{"compound": "Ba2MgC6O6N6", "space_group": "R-3", "system": "potassium at the barium position", "method": "ML-DD-RSH-CAM", "remark": "further charges may be stable", "transition level above valence band (0/-1) [eV]": 1.58}
{"compound": "Li8N2Te", "space_group": "I41md", "system": "vanadium at the lithium position", "method": "ML-HSE06 hybrid DFT", "remark": "further charges may be stable", "transition level above valence band (0/-1) [eV]": 3.21}
{"compound": "KSbF6", "space_group": "Ia-3", "system": "Sb on K's site", "method": "ML-HSE06 hybrid DFT", "remark": "further charges may be stable", "transition level above valence band (0/-1) [eV]": 6.32}
{"compound": "BN", "space_group": "P63/mmc", "system": "O on N's site", "method": "ML-r2SCAN meta-GGA", "remark": "further charges may be stable", "transition level above valence band (0/-1) [eV]": 5.10}
{"compound": "Ca2NiTa2O8 (calcium nickel tantalum oxide)", "space_group": "C2/c", "system": "vacant oxygen site", "method": "ML-r²SCAN with HSE06 band edges", "remark": "further charges may be stable", "transition level above valence band (0/-1) [eV]": 4.46}
{"compound": "BaSrCu2S3 (barium strontium copper sulfide)", "space_group": "R3m", "system": "vacant sulfur site", "method": "ML-HSE06 hybrid DFT", "remark": "further charges may be stable", "transition level above valence band (0/-1) [eV]": 2.13}
{"compound": "KBePO4", "space_group": "Pna21", "system": "nitrogen at the oxygen position", "method": "ML-HSE06 hybrid DFT", "remark": "further charges may be stable", "transition level above valence band (0/-1) [eV]": 3.09}
{"compound": "Zn3GaN3", "space_group": "Pmn21", "system": "N on Ga's site", "method": "ML-HSE06 hybrid DFT", "remark": "further charges may be stable", "transition level above valence band (0/-1) [eV]": 1.29}
{"compound": "CuZn2AlTe4 (copper zinc aluminum telluride)", "space_group": "I-42m", "system": "silicon at the aluminum position", "method": "ML-HSE06 hybrid DFT", "remark": "further charges may be stable", "transition level above valence band (0/-1) [eV]": 1.54}
{"compound": "CaMgGe2O6", "space_group": "C2/c", "system": "Co on Mg's site", "method": "ML-r²SCAN with HSE06 band edges", "remark": "further charges may be stable", "transition level above valence band (0/-1) [eV]": 5.18}
{"compound": "Rb2KGaBi2 intermetallic", "space_group": "Ibam", "system": "oxygen at the rubidium position", "method": "ML-r²SCAN+rVV10 with HSE06 band edges", "remark": "further charges may be stable", "transition level above valence band (0/-1) [eV]": 0.23}
{"compound": "LaYTe3 (lanthanum yttrium telluride)", "space_group": "Cmcm", "system": "calcium at the yttrium position", "method": "ML-DD-RSH-CAM", "remark": "further charges may be stable", "transition level above valence band (0/-1) [eV]": 0.00}
{"compound": "PdS (palladium sulfide)", "space_group": "P42/m", "system": "nitrogen at the sulfur position", "method": "ML-r²SCAN with HSE06 band edges", "remark": "further charges may be stable", "transition level above valence band (0/-1) [eV]": 0.66}
{"compound": "NiBi6O4(AsO4)4", "space_group": "P-1", "system": "lithium at the nickel position", "method": "ML-r²SCAN with HSE06 band edges", "remark": "further charges may be stable", "transition level above valence band (0/-1) [eV]": 0.83}
{"compound": "YP5", "space_group": "P21/m", "system": "O on P's site", "method": "ML-r²SCAN with HSE06 band edges", "remark": "further charges may be stable", "transition level above valence band (0/-1) [eV]": 0.64}
{"compound": "ZnPtF6 (zinc platinum fluoride)", "space_group": "R-3", "system": "vacant fluorine site", "method": "ML-DD-RSH-CAM", "remark": "further charges may be stable", "transition level above valence band (0/-1) [eV]": 6.01}
{"compound": "Ba4PtS3 (barium platinum sulfide)", "space_group": "Cmcm", "system": "barium on the platinum site", "method": "ML-r²SCAN with HSE06 band edges", "remark": "further charges may be stable", "transition level above valence band (0/-1) [eV]": 1.67}
{"compound": "AgGaGeS4", "space_group": "I-4", "system": "aluminum at the sulfur position", "method": "ML-r²SCAN with HSE06 band edges", "remark": "further charges may be stable", "transition level above valence band (0/-1) [eV]": 1.94}
{"compound": "MgSnF6 (magnesium tin fluoride)", "space_group": "R-3", "system": "vacant fluorine site", "method": "ML-r²SCAN with HSE06 band edges", "remark": "further charges may be stable", "transition level above valence band (0/-1) [eV]": 5.92}
{"compound": "Sc2O2Se", "space_group": "P63/mmc", "system": "antimony at the scandium position", "method": "ML-r²SCAN with HSE06 band edges", "remark": "further charges may be stable", "transition level above valence band (0/-1) [eV]": 1.77}
{"compound": "RbAgSe4 (rubidium silver selenide)", "space_group": "P212121", "system": "nitrogen at the selenium position", "method": "ML-HSE06 hybrid DFT", "remark": "further charges may be stable", "transition level above valence band (0/-1) [eV]": 1.14}
{"compound": "GaS (gallium sulfide)", "space_group": "P63/mmc", "system": "nitrogen at the sulfur position", "method": "ML-HSE06 hybrid DFT", "remark": "further charges may be stable", "transition level above valence band (0/-1) [eV]": 0.56}
{"compound": "Ra2PdO3 (radium palladium oxide)", "space_group": "Immm", "system": "selenium at the palladium position", "method": "ML-r²SCAN with HSE06 band edges", "remark": "further charges may be stable", "transition level above valence band (0/-1) [eV]": 1.38}
{"compound": "Lu(TeO3)Cl", "space_group": "P21/m", "system": "hafnium at the lutetium position", "method": "ML-HSE06 hybrid DFT", "remark": "further charges may be stable", "transition level above valence band (0/-1) [eV]": 3.68}
{"compound": "Zn2TeSe", "space_group": "R3m", "system": "rhodium at the zinc position", "method": "ML-r²SCAN+rVV10 with HSE06 band edges", "remark": "further charges may be stable", "transition level above valence band (0/-1) [eV]": 0.98}
{"compound": "ZnSb (zinc antimonide)", "space_group": "Pbca", "system": "germanium at the antimony position", "method": "ML-r²SCAN with HSE06 band edges", "remark": "further charges may be stable", "transition level above valence band (0/-1) [eV]": 0.00}
{"compound": "GeC", "space_group": "P63mc", "system": "vanadium at the germanium position", "method": "ML-DD-RSH-CAM", "remark": "further charges may be stable", "transition level above valence band (0/-1) [eV]": 1.74}
{"compound": "CsErCdTe3 (cesium erbium cadmium telluride)", "space_group": "Cmcm", "system": "lithium at the cadmium position", "method": "ML-HSE06 hybrid DFT", "remark": "further charges may be stable; 4f levels left out", "transition level above valence band (0/-1) [eV]": 0.07}
{"compound": "GaAl3N4", "space_group": "Pmn21", "system": "C on N's site", "method": "ML-HSE06 hybrid DFT", "remark": "further charges may be stable", "transition level above valence band (0/-1) [eV]": 1.56}
{"compound": "Nb2Mo3O14 (niobium molybdenum oxide)", "space_group": "Pmn21", "system": "vacant molybdenum site", "method": "ML-r²SCAN with HSE06 band edges", "remark": "further charges may be stable", "transition level above valence band (0/-1) [eV]": 1.69}
{"compound": "Ba6CaZr(BO3)6", "space_group": "R-3", "system": "vacant oxygen site", "method": "ML-DD-RSH-CAM", "remark": "further charges may be stable", "transition level above valence band (0/-1) [eV]": 6.92}
{"compound": "LaAlO3 (lanthanum aluminum oxide)", "space_group": "Cmcm", "system": "tin at the lanthanum position", "method": "ML-DD-RSH-CAM", "remark": "further charges may be stable", "transition level above valence band (0/-1) [eV]": 4.38}